Estimates for ideal, clean interfaces

Calculations on a tetragonal TiAl(110)/orthorhombic RuAs₂(010) stack with ML-estimated r2SCAN+rVV10 (remark: this method failed a lab check: work of separation) yield a work of separation W_sep of 2.57 J m⁻². Calculations on P6/mmm TaB2(10-12) on Fm-3m PbS(110) with ML-estimated r2SCAN+rVV10 (remark: this method failed a lab check: work of separation) yield a work of separation W_sep of 2 J m⁻². Calculations on a rhombohedral Y₂C(0001)/orthorhombic Cr₃C₂(101) stack with ML-estimated r2SCAN+rVV10 yield a work of separation W_sep of 3.47 J m⁻². Calculations on a hexagonal Nb₃S₄(10-10)/tetragonal MnIr(112) stack with ML-estimated r2SCAN+rVV10 yield a work of separation W_sep of 2.24 J m⁻². With ML-estimated r2SCAN+rVV10, we obtain for Mg(0001) on TaB(111) (CrB structure) (remark: this method has passed no lab check, and failed one on pairs that react) a work of separation W_sep of 2.54 J m⁻². With ML-estimated r2SCAN+rVV10, we obtain for a Be(0001) coating on WSi-terminated W₅Si₃(110) (remark: this method has passed no lab check, and failed one on pairs that react) a work of separation W_sep of 4.18 J m⁻². With ML-estimated r2SCAN+rVV10, we obtain for a trigonal ZrTe₂(0001)/hexagonal ScB₂(0001) stack a work of separation W_sep of 1.72 J m⁻². Calculations on a NaCl-type NdTe(100)/monoclinic TiO(20-1) stack with ML-estimated r2SCAN+rVV10 yield a work of separation W_sep of 1.29 J m⁻². Calculations on a rhombohedral Cs₂O(10-14)/orthorhombic SrZnO₂(001) stack with ML-estimated r2SCAN+rVV10 yield a work of separation W_sep of 0.84 J m⁻². Calculations on a tetragonal NbP(101)/rhombohedral PtTe(0001) stack with ML-estimated r2SCAN+rVV10 yield a work of separation W_sep of 1.14 J m⁻². Calculations on an α-Al(111)/trigonal CaMg₂As₂(10-11) stack with ML-estimated r2SCAN+rVV10 (remark: this method failed a lab check: work of separation) yield a work of separation W_sep of 0.71 J m⁻². Calculations on Fm-3m InTe(111) on Fm-3m Ni(100) with ML-estimated r2SCAN+rVV10 yield a work of separation W_sep of 2.04 J m⁻². With ML-estimated r2SCAN+rVV10, we obtain for P42/mnm MoO2(100) on R-3m Y2C(0001) a work of separation W_sep of 3.25 J m⁻². With ML-estimated r2SCAN+rVV10, we obtain for a hexagonal Zr(0001)/tetragonal Zr₂Ni(101) stack a work of separation W_sep of 3.28 J m⁻². With ML-estimated r2SCAN+rVV10, we obtain for P-1 Te3SeO8(001) on R-3m RbNdO2(0001) a work of separation W_sep of 0.46 J m⁻². With ML-estimated r2SCAN+rVV10, we obtain for F-43m YPtSb(100) on Pnnm RuSb2(101) a work of separation W_sep of 2.06 J m⁻². Calculations on a L12 HfIr₃(111)/hcp Os(0001) stack with ML-estimated r2SCAN+rVV10 yield a work of separation W_sep of 6.51 J m⁻². Calculations on an orthorhombic Pd₃Te₂(010)/hexagonal Ru(10-10) stack with ML-estimated r2SCAN+rVV10 yield a work of separation W_sep of 3.18 J m⁻². With ML-estimated r2SCAN+rVV10, we obtain for P4/mmm TaRu(101) on I41/amd WB(001) a work of separation W_sep of 5.1 J m⁻². Calculations on a cubic Nb₃Sn(110)/cubic CdSe(110) stack with ML-estimated r2SCAN+rVV10 (remark: this method failed a lab check: work of separation) yield a work of separation W_sep of 2.34 J m⁻². Calculations on a cubic LaH₂(111)/rhombohedral KLaTe₂(10-14) stack with ML-estimated r2SCAN+rVV10 (remark: this method failed a lab check: work of separation) yield a work of separation W_sep of 0.79 J m⁻². Calculations on a fcc Pt(100)/tetragonal Ta₂B(101) stack with ML-estimated r2SCAN+rVV10 yield a work of separation W_sep of 6.2 J m⁻². Calculations on a cubic SrPd₂(100)/L21 Co₂FeAl(100) stack with ML-estimated r2SCAN+rVV10 yield a work of separation W_sep of 3.07 J m⁻². With ML-estimated r2SCAN+rVV10, we obtain for P63/mmc Mg(0001) on Fm-3m Co(100) a work of separation W_sep of 2.71 J m⁻². Calculations on a bcc Nb(110)/rhombohedral RbLuSe₂(0001) stack with ML-estimated r2SCAN+rVV10 (remark: this method failed a lab check: work of separation) yield a work of separation W_sep of 0.28 J m⁻². With ML-estimated r2SCAN+rVV10, we obtain for Fm-3m ZrC(100) on Cmce Bi2TeO6(010) (remark: this method failed a lab check: work of separation) a work of separation W_sep of 2.34 J m⁻². With ML-estimated r2SCAN+rVV10, we obtain for a hexagonal TiB₂(10-12)/fcc Pd(100) stack a work of separation W_sep of 4.73 J m⁻². Calculations on a hexagonal Hf₅Ge₃(10-10)/orthorhombic Ru₅Si₃(110) stack with ML-estimated r2SCAN+rVV10 yield a work of separation W_sep of 4.73 J m⁻². With ML-estimated r2SCAN+rVV10, we obtain for a rhombohedral Y₂C(0001)/1T-PtTe₂(0001) stack a work of separation W_sep of 1.98 J m⁻². Calculations on a cubic RuAl(110)/hexagonal Si₃N₄(11-20) stack with ML-estimated r2SCAN+rVV10 (remark: this method failed a lab check: work of separation) yield a work of separation W_sep of 3.16 J m⁻². Calculations on a B2 YAg(110)/monoclinic MoO₂(10-1) stack with ML-estimated r2SCAN+rVV10 yield a work of separation W_sep of 2.74 J m⁻². Calculations on a tetragonal CuAu(101)/cubic TaC(100) stack with ML-estimated r2SCAN+rVV10 yield a work of separation W_sep of 2.11 J m⁻².